SrZn2F6 [I4/mmm] | ML-r²SCAN | m<sub>e</sub>*: 0.5 mₑ
K<sub>2</sub>Na<sub>3</sub>O<sub>22</sub>SrV<sub>8</sub> [No. 11] | ML-r²SCAN | m<sub>e</sub>*: 15 mₑ